Machine-learning estimates, not calculations

1. YB6(111) [Pm-3m]/Na(100) [Im-3m] junction: ML-predicted r2SCAN+rVV10 work of separation 0.78 J/m²
2. Ca2PI(0001) [R-3m]/Si(111) [Fd-3m] junction: ML-predicted r2SCAN+rVV10 work of separation 0.63 J/m²
3. Ni2B(112) (CuAl2 structure) covered by Cu(001): ML-predicted r2SCAN+rVV10 (remark: this method has passed no lab check, and failed one on pairs that react) work of separation 3.72 J/m²
4. Fd-3m Si(110) on I-42d MgGeP2(100): ML-predicted r2SCAN+rVV10 work of separation 1.73 J/m²
5. Cu(001) on Mo-ended Mo2B(001) (CuAl2 structure): ML-predicted r2SCAN+rVV10 (remark: this method has passed no lab check, and failed one on pairs that react) work of separation 3.95 J/m²
6. Co(10-10) [P63/mmc]/TbN(100) [Fm-3m] junction: ML-predicted r2SCAN+rVV10 (remark: this method failed a lab check: work of separation) work of separation 2.12 J/m²
7. TiAl(110) [P4/mmm]/TlBiS2(10-11) [R-3m] junction: ML-predicted r2SCAN+rVV10 (remark: this method failed a lab check: work of separation) work of separation 1.72 J/m²
8. Fm-3m Pd(100) on P6/mmm YGa2(10-11): ML-predicted r2SCAN+rVV10 work of separation 3.99 J/m²
9. Li2Te(111) [Fm-3m]/TlSe(100) [I4/mcm] junction: ML-predicted r2SCAN+rVV10 work of separation 0.3 J/m²
10. Ge(100) [Fd-3m]/CdS(10-10) [P63mc] junction: ML-predicted r2SCAN+rVV10 work of separation 0.9 J/m²
11. Ta2C(0001) [P-3m1]/ZnSe(111)A [F-43m] junction: ML-predicted r2SCAN+rVV10 (remark: this method failed a lab check: work of separation) work of separation 2.18 J/m²
12. Pm-3m NdB6(111) on F-43m TiNiSn(110): ML-predicted r2SCAN+rVV10 (remark: this method failed a lab check: work of separation) work of separation 2.27 J/m²
13. CuAl2(101) [I4/mcm]/SnO2(100) [P42/mnm] junction: ML-predicted r2SCAN+rVV10 (remark: this method failed a lab check: work of separation) work of separation 2.66 J/m²
14. Nb2Se3(10-1) [P21/m]/InGaP2(100) [P-4m2] [zincblende (110)] junction: ML-predicted r2SCAN+rVV10 (remark: this method failed a lab check: work of separation) work of separation 0.41 J/m²
15. Cr3C2(001) [Pnma]/Ru2B3(10-10) [P63/mmc] junction: ML-predicted r2SCAN+rVV10 work of separation 5.19 J/m²
16. As(0001) [R-3m]/Ag(111) [Fm-3m] junction: ML-predicted r2SCAN+rVV10 work of separation 1.02 J/m²
17. B-terminated NbB2(0001) (aluminium diboride structure) covered by Li(110): ML-predicted r2SCAN+rVV10 (remark: this method has passed no lab check, and failed one on pairs that react) work of separation 3.82 J/m²
18. Fm-3m Al(100) on R-3m RbNdSe2(10-11): ML-predicted r2SCAN+rVV10 (remark: this method failed a lab check: work of separation) work of separation 0.48 J/m²
19. Ti2AlN(0001) [P63/mmc]/YZn(110) [Pm-3m] junction: ML-predicted r2SCAN+rVV10 work of separation 3.25 J/m²
20. CaMoO4(001) [I41/a]/K2PdCl4(001) [P4/mmm] junction: ML-predicted r2SCAN+rVV10 work of separation 0.23 J/m²
21. Fm-3m Rb2Se(111) on P42/mbc SeO2(100): ML-predicted r2SCAN+rVV10 work of separation 0.42 J/m²
22. LiGaO2(100) (β-NaFeO2 structure) covered by La(001): ML-predicted r2SCAN+rVV10 (remark: this method failed a lab check: a work of adhesion's change between two substrates) work of separation 2.48 J/m²
23. LiF(110) (rock salt structure) covered by CuAu(101): ML-predicted r2SCAN+rVV10 (remark: this method failed a lab check: a work of adhesion's change between two substrates) work of separation 0.54 J/m²
24. MgCu2(111) [Fd-3m]/V2AlC(0001) [P63/mmc] junction: ML-predicted r2SCAN+rVV10 work of separation 4.35 J/m²
25. Co2FeAl(100) [Fm-3m]/Sr3Ti2O7(001) [I4/mmm] junction: ML-predicted r2SCAN+rVV10 (remark: this method failed a lab check: work of separation) work of separation 0.86 J/m²
26. TbZn(110) [Pm-3m]/Pd3Te2(110) [Cmcm] junction: ML-predicted r2SCAN+rVV10 work of separation 2.74 J/m²
27. I4/m Nb4N5(100) on Fm-3m CaO(100): ML-predicted r2SCAN+rVV10 (remark: this method failed a lab check: work of separation) work of separation 1.12 J/m²
28. Im-3m Ta(110) on Pm-3m ErMg(100): ML-predicted r2SCAN+rVV10 work of separation 2.95 J/m²
29. Ta(111) [Im-3m]/NbP(001) [I41md] junction: ML-predicted r2SCAN+rVV10 work of separation 4.72 J/m²
30. MgCN2(01-12) [R-3m]/BaSe(100) [Fm-3m] junction: ML-predicted r2SCAN+rVV10 work of separation 0.37 J/m²
31. Si-terminated RuSi(111) (caesium chloride structure) covered by CuZn(110): ML-predicted r2SCAN+rVV10 (remark: this method has passed no lab check, and failed one on pairs that react) work of separation 2.63 J/m²
32. Fm-3m KH(110) on Pnma CaSnO3(001): ML-predicted r2SCAN+rVV10 work of separation 1.1 J/m²